Estimated by a model fitted to DFT

{"compound": "Os(0001) [P6₃/mmc]/Nb₃Te(100) [Pm3̄n] interface", "method": "ML-estimated r²SCAN+rVV10", "work of separation [J/m^2]": 4.42}
{"compound": "I41/amd YPO4(100) on P63/mmc MoTe2(0001)", "method": "ML-estimated r²SCAN+rVV10", "work of separation [J/m^2]": 0.36}
{"compound": "R3m NiS(11-20) on I4/mmm NbGa3(001)", "method": "ML-estimated r²SCAN+rVV10", "work of separation [J/m^2]": 2.31}
{"compound": "Co₂MnSn(100) [Fm3̄m]/TiAl(001) [P4/mmm] interface", "method": "ML-estimated r²SCAN+rVV10", "work of separation [J/m^2]": 5.53}
{"compound": "HfN(100) [Fm3̄m]/Bi₄Te₃(011̄5) [R3̄m] interface", "method": "ML-estimated r²SCAN+rVV10", "remark": "this method failed a lab check: work of separation", "work of separation [J/m^2]": 1.4}
{"compound": "Ta(110) [Im3̄m]/Ta₂B(001) [I4/mcm] interface", "method": "ML-estimated r²SCAN+rVV10", "work of separation [J/m^2]": 5.34}
{"compound": "Pm-3m Ti3AlN(100) on P4/nmm SmSF(001)", "method": "ML-estimated r²SCAN+rVV10", "remark": "this method failed a lab check: work of separation", "work of separation [J/m^2]": 1.8}
{"compound": "Pbcn Rh2S3(100) on Imma Zn2SnO4(001) [spinel (100)]", "method": "ML-estimated r²SCAN+rVV10", "work of separation [J/m^2]": 1.11}
{"compound": "NbSe₂(0001) [P6₃/mmc]/CoSn₂(101) [I4/mcm] interface", "method": "ML-estimated r²SCAN+rVV10", "work of separation [J/m^2]": 0.75}
{"compound": "La(100) [Fm3̄m]/HfMo₂(110) [Fd3̄m] interface", "method": "ML-estimated r²SCAN+rVV10", "work of separation [J/m^2]": 3.03}
{"compound": "Ti₅Se₄(100) [I4/m]/BaGeF₆(011̄2) [R3̄m] interface", "method": "ML-estimated r²SCAN+rVV10", "remark": "this method failed a lab check: work of separation", "work of separation [J/m^2]": 0.58}
{"compound": "Ta₅Ge₃(110) [I4/mcm]/Mo₃Ge(100) [Pm3̄n] interface", "method": "ML-estimated r²SCAN+rVV10", "work of separation [J/m^2]": 4.72}
{"compound": "Sr₃SnO(100) [Pm3̄m]/CaSb₂O₆(101̄2) [P3̄1m] interface", "method": "ML-estimated r²SCAN+rVV10", "remark": "this method failed a lab check: work of separation", "work of separation [J/m^2]": 2.56}
{"compound": "Sm(0001) [P6₃/mmc]/Mg₂PN₃(100) [Cmc2₁] interface", "method": "ML-estimated r²SCAN+rVV10", "remark": "this method failed a lab check: work of separation", "work of separation [J/m^2]": 1.52}
{"compound": "Pm-3m TmMg(100) on Pnma BeAl2O4(101)", "method": "ML-estimated r²SCAN+rVV10", "remark": "this method failed a lab check: work of separation", "work of separation [J/m^2]": 2}
{"compound": "MgB₂(101̄0) [P6/mmm]/BAs(110) [F4̄3m] interface", "method": "ML-estimated r²SCAN+rVV10", "remark": "this method failed a lab check: work of separation", "work of separation [J/m^2]": 2.11}